Estimates from a network trained on simulations for materials that may not exist (not calculations):

Calculations on amorphous Sn32S32Ge28Zn8 oxide with ML-r2SCAN (remark: a learned potential made the glass) yield a static relative permittivity ε$_{r}$ of 8.5. Calculations on amorphous Ge12Se67S21 with ML-r2SCAN (remark: a learned potential made the glass) yield a static relative permittivity ε$_{r}$ of 6.93. With ML-r2SCAN, we obtain for B$_{19.4}$Zr$_{8.8}$Ge$_{8.4}$O$_{63.4}$ glass (remark: a learned potential made the glass) a static relative permittivity ε$_{r}$ of 7.8. Calculations on amorphous P47Nb28Ba25 oxynitride with 11% N with ML-r2SCAN (remark: a learned potential made the glass) yield a static relative permittivity ε$_{r}$ of 11.7. Calculations on Si$_{15.3}$Hf$_{11}$Ti$_{7}$O$_{66.7}$ glass with ML-r2SCAN (remark: a learned potential made the glass) yield a static relative permittivity ε$_{r}$ of 10.0. With ML-r2SCAN, we obtain for amorphous Te76Bi18Cu6 oxide (remark: a learned potential made the glass) a static relative permittivity ε$_{r}$ of 23.4. Calculations on Hf$_{19.4}$Na$_{11}$P$_{4.9}$Ge$_{2.7}$O$_{62}$ glass with ML-r2SCAN (remark: a learned potential made the glass) yield a static relative permittivity ε$_{r}$ of 11.9. With ML-r2SCAN, we obtain for Sn$_{24.7}$La$_{5.8}$Ti$_{3.8}$O$_{65.7}$ glass (remark: a learned potential made the glass) a static relative permittivity ε$_{r}$ of 16.8. Calculations on SiCN:H glass (51 at.% Si, 25 at.% C, 19 at.% N and 5 at.% H, ρ = 2.497 g/cm³) with ML-r2SCAN (remark: a learned potential made the glass) yield a static relative permittivity ε$_{r}$ of 11.1. Calculations on amorphous Si74C26 at 2.298 g/cm³ with ML-r2SCAN (remark: a learned potential made the glass) yield a static relative permittivity ε$_{r}$ of 16.9. Calculations on B$_{15.6}$Si$_{14.1}$Al$_{7.4}$O$_{62.8}$ glass with ML-r2SCAN (remark: a learned potential made the glass) yield a static relative permittivity ε$_{r}$ of 4.10. Calculations on Al$_{16.9}$Ta$_{10}$Hf$_{7.6}$O$_{65.5}$ glass with ML-r2SCAN (remark: a learned potential made the glass) yield a static relative permittivity ε$_{r}$ of 13.6.